According to ML-r²SCAN+rVV10 with HSE06 band edges, InF3 (10-11) on top of cubic C (110), fit 4 has a valence band discontinuity ΔE_v (positive if higher in InF3) of -3.40 eV.

At the ML-r²SCAN+rVV10 with HSE06 band edges level, P-6m2 GaSe(0001) on Immm LiC(011) shows a valence band discontinuity ΔE_v (positive if higher in GaSe) of 0.84 eV.

According to ML-r²SCAN+rVV10 with HSE06 band edges, RbO (011) on top of CaP (10-10) has a valence band discontinuity ΔE_v (positive if higher in RbO) of -1.57 eV.

At the ML-r²SCAN+rVV10 with HSE06 band edges level, LiBr (110) on top of CuInSe2 (110) shows a valence band discontinuity ΔE_v (positive if higher in LiBr) of -2.36 eV.

At the ML-r²SCAN+rVV10 with HSE06 band edges level, F-43m CdSe(100) on I4/mcm AgAuF4(100) shows a valence band discontinuity ΔE_v (positive if higher in CdSe) of 1.04 eV.

According to ML-r²SCAN+rVV10 with HSE06 band edges, monoclinic Ga2O3 (100) on top of ZnAl2O4 (100) has a valence band discontinuity ΔE_v (positive if higher in Ga2O3) of 0.99 eV.

According to ML-r²SCAN+rVV10 with HSE06 band edges, GaAs (110) on top of TbNiSb (110) (remark: 4f levels left out) has a valence band discontinuity ΔE_v (positive if higher in GaAs) of -0.36 eV.

At the ML-r²SCAN+rVV10 with HSE06 band edges level, Pmn21 Cu2CdGeS4(110) on P-3m1 BaMg2Sb2(0001) shows a valence band discontinuity ΔE_v (positive if higher in Cu2CdGeS4) of -0.88 eV.

According to ML-r²SCAN+rVV10 with HSE06 band edges, Ia-3 Sc2O3(110) on F-43m YPtSb(100) has a valence band discontinuity ΔE_v (positive if higher in Sc2O3) of -4.15 eV.

According to ML-r²SCAN+rVV10 with HSE06 band edges, Ar (100) on top of AgScO2 (01-12) has a valence band discontinuity ΔE_v (positive if higher in Ar) of -5.20 eV.

According to ML-r²SCAN+rVV10 with HSE06 band edges, ZnAl2Se4 (001) on top of SnO (001) has a valence band discontinuity ΔE_v (positive if higher in ZnAl2Se4) of -1.15 eV.

According to ML-r²SCAN+rVV10 with HSE06 band edges, Cu2ZnSnS4 (100) on top of ZnGa2Se4 (100) has a valence band discontinuity ΔE_v (positive if higher in Cu2ZnSnS4) of 0.52 eV.

At the ML-r²SCAN+rVV10 with HSE06 band edges level, P21/c ZrO2(11-1) on P213 ZrOS(100) shows a valence band discontinuity ΔE_v (positive if higher in ZrO2) of -1.55 eV.

According to ML-r²SCAN+rVV10 with HSE06 band edges, Na2S5 (110) on top of SrTiO3 (110) has a valence band discontinuity ΔE_v (positive if higher in Na2S5) of 1.27 eV.

According to ML-r²SCAN+rVV10 with HSE06 band edges, ZnTe (110) on top of BaSnO3 (110) has a valence band discontinuity ΔE_v (positive if higher in ZnTe) of 2.74 eV.

According to ML-r²SCAN+rVV10 with HSE06 band edges, Fm-3m Cs2PbCl6(111) on P63mc ZnS(10-10) has a valence band discontinuity ΔE_v (positive if higher in Cs2PbCl6) of -1.62 eV.

According to ML-r²SCAN+rVV10 with HSE06 band edges, P-3m1 ZrSe2(0001) on I4/mmm Sr2TiO4(001) has a valence band discontinuity ΔE_v (positive if higher in ZrSe2) of -0.03 eV.

At the ML-r²SCAN+rVV10 with HSE06 band edges level, CdP2 (110) on top of tetragonal BaTiO3 (110) shows a valence band discontinuity ΔE_v (positive if higher in CdP2) of 2.58 eV.

According to ML-r²SCAN+rVV10 with HSE06 band edges, P63/mmc MgMoN2(10-12) on Fm-3m GeTe(110) has a valence band discontinuity ΔE_v (positive if higher in MgMoN2) of -0.21 eV.

At the ML-r²SCAN+rVV10 with HSE06 band edges level, P63/mmc InGaO3(10-10) on Fm-3m Na2O(111) shows a valence band discontinuity ΔE_v (positive if higher in InGaO3) of -1.39 eV.

At the ML-r²SCAN+rVV10 with HSE06 band edges level, PbSb2O6 (10-12) on top of Lu2Si2O7 (110) shows a valence band discontinuity ΔE_v (positive if higher in PbSb2O6) of 0.91 eV.

At the ML-r²SCAN+rVV10 with HSE06 band edges level, AlP (110) on top of Ba2ZnAs2 (010) shows a valence band discontinuity ΔE_v (positive if higher in AlP) of -1.22 eV.

According to ML-r²SCAN+rVV10 with HSE06 band edges, hexagonal BN (0001) on top of In2S5 (100) (I4/m) has a valence band discontinuity ΔE_v (positive if higher in BN) of 0.33 eV.

According to ML-r²SCAN+rVV10 with HSE06 band edges, TlSbTe2 (0001) on top of InSe (0001) (P63/mmc) has a valence band discontinuity ΔE_v (positive if higher in TlSbTe2) of 1.54 eV.

According to ML-r²SCAN+rVV10 with HSE06 band edges, orthorhombic SrZrO3 (001) on top of Nb2O5 (001) has a valence band discontinuity ΔE_v (positive if higher in SrZrO3) of 0.00 eV.

According to ML-r²SCAN+rVV10 with HSE06 band edges, Gd2Ti2O7 (100) on top of InGaO3 (0001) (remark: 4f levels left out) has a valence band discontinuity ΔE_v (positive if higher in Gd2Ti2O7) of 0.03 eV.

At the ML-r²SCAN+rVV10 with HSE06 band edges level, NaCl (100) on top of InGaAs2 (100) [zincblende (110)] shows a valence band discontinuity ΔE_v (positive if higher in NaCl) of -3.43 eV.

According to ML-r²SCAN+rVV10 with HSE06 band edges, Fm-3m NaCl(100) on Pnma Ca2Ge(001) has a valence band discontinuity ΔE_v (positive if higher in NaCl) of -5.67 eV.

At the ML-r²SCAN+rVV10 with HSE06 band edges level, Ag3PO4 (110) on top of BeSe (110) shows a valence band discontinuity ΔE_v (positive if higher in Ag3PO4) of -0.74 eV.

According to ML-r²SCAN+rVV10 with HSE06 band edges, BiO2 (001) on top of CuGaSe2 (101) has a valence band discontinuity ΔE_v (positive if higher in BiO2) of -1.69 eV.

According to ML-r²SCAN+rVV10 with HSE06 band edges, PbSe (110) on top of TiO2 (100) (P42/mnm) has a valence band discontinuity ΔE_v (positive if higher in PbSe) of 2.99 eV.

At the ML-r²SCAN+rVV10 with HSE06 band edges level, Th2N2Te (102) on top of CaMg2N2 (10-11) shows a valence band discontinuity ΔE_v (positive if higher in Th2N2Te) of 0.53 eV.